Output of a DFT surrogate for possibly hypothetical materials (not simulated directly)

* RbAuThSe3 (Cmcm): ML-DFT-HSE06 electronic dielectric constant 5.99
* IrPTe (P21/c), N on Te's site: ML-DD-RSH-CAM (remark: further charges may be stable) (0/−) acceptor level above the valence band 0.30 eV
* Pt6Co2Fe (C2/m, no. 12): ML-DFT-r2SCAN intraband plasma frequency 4.62 eV
* body-centered cubic Nb, dilute Cu dopant: ML-DFT-r2SCAN dissolution energy from the elemental solute 0.46 eV
* amorphous C91B9 at 3.020 g/cm³: ML-r2SCAN+rVV10 (remark: a learned potential made the glass) ΔE_form 0.57 eV atom⁻¹
* I4/mmm PbF4 (001)/P6_3mc ZnO (10-10) heterojunction: ML-r2SCAN+rVV10 with HSE06 band edges valence band offset ΔEv (positive if lower in ZnO) -2.95 eV
* BiBa2At (R-3m, no. 166): ML-r2SCAN+rVV10 hole effective mass 2.01 m_0
* Co4MnLa3P6C (P3, no. 143): ML-DFT-r2SCAN G 76 GPa